ML-r2SCAN gives Zr4Ga2C5 (P-3m1, No. 164) a predicted band gap of 0.00 eV.
ML-r2SCAN gives a LaSe/AlAs(001) Schottky contact an interfacial energy of 0.43 J m⁻².